Estimated by a model fitted to DFT

compound	symmetry	system	method	remark	result
monoclinic HfO2	-	Ba at a Hf site next to Fe on the Hf site	ML-estimated HSE06	-	defect-pair binding energy for Ba_Hf(0) + Fe_Hf(+1) → Ba_Hf–Fe_Hf(+1) 1 eV
3C-SiC	-	Ag_Si-N_i pair	ML-estimated HSE06	-	pair binding energy at total charge +1 1.46 eV
rutile SnO2	P42/mnm	Ga_Sn-Mg_Sn pair	ML-estimated HSE06	shallow levels aren't counted	transition level for -1/-2 relative to the VBM 1.56 eV
alpha-Al2O3	R-3c	single Ga atom replacing O and Cl on the O sublattice on neighbouring sites	ML-estimated HSE06	-	binding energy (positive if they attract) (between neutral defects) 5.02 eV